Values estimated by a neural network (not simulated directly).

Calculations on the (001) surface of GaAlO3 (C2/m) with an ML model of the study of adsorption in HSE06 (starting from r2SCAN's structures) yield an E<sub>ad</sub> of F using HSE06 of 0.8 eV.